# Output of a DFT surrogate for known or invented materials (not simulated directly)

formula & symmetry & theory & reflectance at the dip [%] \\
\hline
Cu$_2$MgOs$_3$WZr & R3m & ML-r2SCAN meta-GGA & 53.4 \\